Machine-learning estimates, not calculations

HfO2 [Pca21], complex of a Re atom occupying a Hf site and Sr in place of one Hf atom / estimated HSE06 (remark: shallow levels aren't counted) / -3/-4 transition level relative to the CBM (downward) 0.81 eV
4H-SiC [P63mc], P on Si's site next to Te on C's site / ML-estimated HSE06 (remark: shallow levels aren't counted) / transition level above valence band (+3/+1) 1.44 eV
β-Ga2O3, Cu atom at an interstitial site next to interstitial Cu / ML-estimated HSE06 (remark: shallow levels aren't counted) / transition level above valence band (+2/0) 3.58 eV